Task: estimate the ML-r²SCAN result for In₃C₂F (space group I4/mmm) (remark: without LO-TO splitting).
Answer: ω_max(Γ) 707 cm-1

Q: What does ML-r²SCAN give for the CoZr/ZrO₂ interface (remark: a learned potential made the glass; this method failed a lab check)?
A: The effective work function (EWF) is 3.7 eV.

Q: What does ML-r²SCAN give for a (010)-oriented surface of Ag-Zn-In compound AgZn₂In (space group Cm)?
A: The E_vac − EF is 4.3 eV.

Task: estimate the ML model of a dielectric-dependent hybrid+SOC result for SrSn0.75Ge0.25O3/SrHfO3 on Sr0.5Pb0.5Zr0.5Ti0.5O3(001) (remark: this method failed a lab check).
Answer: conduction band offset (SrHfO₃ relative to SrSn₀.₇₅Ge₀.₂₅O₃) 2.6 eV

Task: estimate the ML-PBEsol result for a (131)-oriented surface of hafnium nitride (Hf₆N₅) (space group C2/m).
Answer: E_vac − EF 2.8 eV

Q: What does ML-r2SCAN with HSE06 band edges give for a Hf₄CuSi₄ contact to β-Ga₂O₃ (100) (remark: this method failed a lab check)?
A: The Schottky barrier to the conduction band is 0.1 eV.

Q: What does ML-r2SCAN+rVV10 with HSE06 band edges give for HoNiSb (100) on Ge₃N₄ (10-10) (remark: 4f levels left out)?
A: The valence band offset (HoNiSb relative to Ge₃N₄) is 2.2 eV.

Q: What does ML-r²SCAN give for a (010)-oriented surface of zirconium platinum silver arsenide (Zr₄Pt₃AgAs₄) (space group Pm)?
A: The E_ads of CH₃ (r2SCAN) is 0.0 eV.

Q: What does ML-r2SCAN with HSE06 band edges give for Zn incorporated on the Bi sublattice (Zn_Bi) in calcium bismuth oxide (CaBi₂O₄) (space group C2/c) (under the most favorable growth conditions for the defect) (remark: further charges may be stable)?
A: The formation energy with the Fermi level at midgap is 1.3 eV.

Task: estimate the ML-r2SCAN+rVV10 with HSE06 band edges result for cubic NbN (100)/SrMg₂Sb₂ (10-11), coincidence cell 4 (remark: this method failed a lab check).
Answer: Schottky barrier to the conduction band 0.4 eV

Q: What does ML-r²SCAN give for Sc2Pt2InSb (space group I-4m2)?
A: The shear modulus of elasticity is 52 GPa.

Task: estimate the ML-r2SCAN+U result for Li₄MoBr₆F (space group F-43m).
Answer: hole mass 4 m0

Task: estimate the ML-r2SCAN+rVV10 result for Ta₀.₅₅Ti₀.₃₃W₀.₁₂O₂.₄ glass (remark: a learned potential made the glass).
Answer: formation energy E_f -3.0 eV/atom

Task: estimate the ML-r2SCAN+rVV10 result for Fe (110) in contact with La₂SiO₅ (100) (X1 oxyorthosilicate structure) (remark: this method failed a lab check).
Answer: work of separation 1.3 J m⁻²

Q: What does ML-r2SCAN+D3 give for Ge₀.₁₁Si₀.₀₃Te₀.₆₈Se₀.₁₈ glass (remark: a learned potential made the glass)?
A: The energy of formation is 0.0 eV/atom.

Q: What does ML-r2SCAN with HSE06's shift give for amorphous Ge59Cr41 oxide (remark: a learned potential made the glass; this method failed a lab check)?
A: The estimated Tauc optical gap is 4.0 eV.

Q: What does ML-r2SCAN+rVV10 give for In₀.₃₅Sb₀.₄₁Te₀.₂₄ glass (remark: a learned potential made the glass)?
A: The Young modulus is 34 GPa.

Task: estimate the ML-r²SCAN result for cadmium zinc tin nitride (CdZn₃Sn₄N₈) (space group P-4).
Answer: hole mass 1.1 m0

Q: What does ML-r²SCAN give for a (111)-oriented surface of plutonium germanide (PuGe₆) (space group Pm-3m)?
A: The E_vac − EF is 4.1 eV.

Q: What does ML-r2SCAN+rVV10 with HSE06 band edges give for PrScO₃ (101) on Na₃As (0001) (remark: 4f levels left out)?
A: The valence band offset (PrScO₃ relative to Na₃As) is -2.7 eV.

Q: What does ML-HSE06 on a learned potential's paths give for migration of the Ca vacancy in calcium gadolinium cobalt oxide (Ca₂GdCo₃O₈) (space group P-1) (ion charge: 2, path: the easiest)?
A: The activation energy for migration is 1.1 eV.

Task: estimate the ML model of a dielectric-dependent hybrid+SOC result for the junction between CaGeO₃ and NaSbO₃ grown on KTaO₃(001) (remark: this method failed a lab check).
Answer: valence band offset (CaGeO₃ relative to NaSbO₃) 0.5 eV

Task: estimate the ML-r2SCAN+U result for Ti3Cu7Bi3O19 (space group Cc).
Answer: optical dielectric constant 9

Q: What does ML-r2SCAN+rVV10 give for Al₀.₄₆Si₀.₃₆P₀.₁₈O₁.₈₆ glass (remark: a learned potential made the glass)?
A: The formation energy E_f is -2.9 eV/atom.

Task: estimate the ML-r2SCAN+rVV10 result for radium magnesium arsenide (RaMg₂As₂) (space group P-3m1).
Answer: hole mass 0.6 m0

Task: estimate the ML-r²SCAN result for SrCa₃Hf₄Ag₈O₁₆ (space group C2/m).
Answer: estimated electronic band gap 2.5 eV

Task: estimate the ML-r2SCAN and HSE06 result for Al₃Ag₃Sn₂GeSe₁₂ (space group P-1).
Answer: optical dielectric constant 6.2

Q: What does ML-r²SCAN give for strontium vanadium oxide (Sr₄V₂O₉) (space group P6₃/m) (remark: without LO-TO splitting)?
A: The ω_max(Γ) is 877 cm-1.

Q: What does ML-r2SCAN+rVV10 with HSE06 band edges give for Sr on Cd's site in RbCdCl3 (space group Pnma) (remark: further charges may be stable)?
A: The charge-state transition level (+1/0) referenced to the VBM is 0.7 eV.

Q: What does an ML model of a learned potential give for Ge₀.₁₈As₀.₄₁Te₀.₁₃Se₀.₂₈ glass?
A: The volumetric mass density is 4.6 g/cc.

Task: estimate the ML-r²SCAN result for Zr₀.₂₇Ni₀.₁₅Si₀.₄₈B₀.₁ glass (remark: a learned potential made the glass).
Answer: formation energy E_f -0.4 eV/atom

Q: What does ML-PBEsol give for the (100) surface of Nb5Zn4 (space group Pnma)?
A: The surface formation energy is 2.2 J m⁻².